Properties predicted by machine learning for real and hypothetical materials (not first-principles results):

When NH₄Ag(SO₄)₂ [P2₁/m] is calculated with ML-r²SCAN shifted to the HSE06 gap, the Abbe number is 74.

We ran ML-r²SCAN+rVV10 shifted to the HSE06 gap on C₇H₉InO₆S [P-1] and found that its Abbe number is 27.2.

When C₂₆H₂₈SrN₄O₈ [P-1] is calculated with ML-r²SCAN+rVV10 shifted to the HSE06 gap, the Abbe number is 20.0.

When GdCoV₂O₈ [P-1] is calculated with ML-r²SCAN shifted to the HSE06 gap, the Abbe number is 16.9.

When Ba2Zn2AlF11 [P32] is calculated with ML-r²SCAN shifted to the HSE06 gap, the Abbe number is 105.

When KTlBr₂ [P4/mmm] is calculated with ML-r²SCAN+rVV10 shifted to the HSE06 gap, the Abbe number is 14.3.

When ScIrH₆ [R-3m] is calculated with ML-r²SCAN shifted to the HSE06 gap+SOC, the Abbe number is 9.8.

We ran ML-r²SCAN shifted to the HSE06 gap on Zn2GeS4 [Pnma] and found that its Abbe number is 17.3.